## CaAl4Se7 [C2, monoclinic]
ML-r²SCAN results
hole mass: 1.79 m_e

## (111)-oriented CdGa surface [Pbca, orthorhombic]
ML-r²SCAN results
surface energy: 0.51 J/m2

## Cu3ZnO4 [P-43n, cubic]
ML-r²SCAN results
mean linear thermal expansion at 300 K: 6.9 ppm/K

## Sb in Cu at 800 K
ML-r²SCAN results
free energy of segregation to grain boundaries: -0.71 eV

## a-SiO2 with a Tl3Hf overlayer
ML-r²SCAN results
remark: a learned potential made the glass; this method failed a lab check
effective work function: 3.81 eV

## BaZn2 [C2/c, monoclinic]
ML-r²SCAN results
phonon-limited resistivity at 300 K: 80 μΩ cm

## Na2LiIrH6 [P-3m1]
ML-r²SCAN results
mean electron mass: 0.66 m_e

## LaY2ScO6 [P-1]
ML-DD-r2SCANH with spin-orbit coupling results
predicted band gap: 6.67 eV

## LaLi2SbS4 [P2/m, monoclinic]
ML-r²SCAN results
mean electron mass: 0.42 m_e

## Rh [Fm-3m], dilute Te solute
ML-r²SCAN results
heat of solution from its element: 0.37 eV

## (111)-oriented HfSc9Mg2 surface [Amm2, orthorhombic]
ML-RPBE results
adsorption energy of O by RPBE: -3.57 eV

## non-crystalline Si0.52Mg0.34Ta0.14OxNy (N/(N+O) = 0.37)
ML-r²SCAN results
remark: a learned potential made the glass
predicted gap with tail states: 2.90 eV

## BaO2 [I4/mmm, tetragonal]
ML-r2SCANh results
electronic permittivity: 3.25

## La2Ir2Be [Pnma, orthorhombic]
ML-r²SCAN results
bulk modulus: 92 GPa

## Si covered by a-AlO1.71Zn0.19
ML-r2SCAN with hybrid band edges results
remark: a learned potential made the glass; this method failed a lab check
electron barrier: 1.11 eV

## AlAs/GaAs1−xPx (x = 0.375) heterojunction, (001) orientation, at the in-plane lattice constant of InP
ML-HSE06 + SOC results
remark: this method failed a lab check
hole barrier from the first layer into the second: -0.51 eV